Q: What does ML-r2SCAN+rVV10 give for Y7Cu3S12 (space group P1)?
A: The effective mass of electrons is 0.69 m_0.

Q: What does ML-r2SCAN with hybrid band edges give for amorphous Al0.9Mg0.1O1.45 on Si3Ge (remark: a learned potential made the glass; this method failed a lab check)?
A: The conduction-edge offset (barrier for electrons) is 1.87 eV.

Q: What does ML-r²SCAN give for Nb2TiFe3 (space group Immm)?
A: The compression modulus is 159 GPa.

Task: estimate the ML-r²SCAN result for Y12ZnB3 (space group P4/mmm).
Answer: rigidity modulus 31.9 GPa

Q: What does ML-r2SCAN with HSE06 band edges give for F on O's site in SrBi2Nb2O9 (space group Cmc21) (in the growth that favours it most) (remark: further charges may be stable)?
A: The midgap formation energy is -0.66 eV.

Task: estimate the ML-r²SCAN result for a neutral Se vacancy (V(Se)) in Nb5Se4 (space group I4/m) (Se-rich).
Answer: ΔE_f 3.59 eV

Task: estimate the ML-r2SCAN+U result for the (01-12) surface of CdInSnMoO6 (space group R3) (from the bulk band edges).
Answer: valence band maximum below the vacuum level 5.19 eV

Q: What does ML-r2SCAN+rVV10 with HSE06 band edges give for Pnma YScO3(001) on R-3m B(11-20), fit 2?
A: The valence-band offset (film minus the substrate) is -3.95 eV.